Estimated by a model fitted to DFT

{"compound": "wurtzite AlN", "space_group": "P63mc", "system": "nearest-neighbor pair of La in place of one Al atom and C substituting for N", "method": "estimated HSE06", "remark": "shallow levels aren't counted", "0/-1 charge-state transition energy above the VBM [eV]": 2.56}
{"compound": "monoclinic HfO2", "system": "nearest-neighbour configuration of the Sr_Hf substitutional defect and the Cd-on-Hf substitution", "method": "surrogate HSE06", "remark": "shallow levels aren't counted", "transition level above valence band (+1/0) [eV]": 0.39}
{"compound": "4H-SiC", "system": "first-neighbour pair formed by Sb occupying one C site and interstitial F", "method": "ML-predicted HSE06", "remark": "shallow levels aren't counted", "location of ε(+2/+1) above the valence band edge [eV]": 0.52}
{"compound": "monoclinic Ga2O3", "system": "Si replacing a Ga atom beside Mo on the Ga site", "method": "ML-estimated HSE06", "remark": "shallow levels aren't counted", "ε(+3/+2) referenced to the valence band edge [eV]": 1.78}
{"compound": "α-Al2O3", "space_group": "R-3c", "system": "Cr at an interstitial site with W occupying one Al site as its nearest neighbour", "method": "ML-HSE06", "remark": "shallow levels aren't counted", "E(+4/+3) − E_VBM [eV]": 2.49}
{"compound": "diamond cubic Si", "system": "Se_Si-Na_i complex", "method": "surrogate HSE06", "remark": "shallow levels aren't counted", "+2/+1 ionization level above the VBM [eV]": 0.21}
{"compound": "alpha-quartz SiO2", "system": "Ga_Si-N_i pair", "method": "ML-HSE06", "remark": "shallow levels aren't counted", "E(-1/-2) − E_VBM [eV]": 5.32}
{"compound": "hexagonal GaN", "system": "complex of an interstitial F atom and substitutional C on the Ga site at nearest-neighbour separation", "method": "surrogate HSE06", "remark": "shallow levels aren't counted", "position of the +1/0 level above the VBM [eV]": 0.93}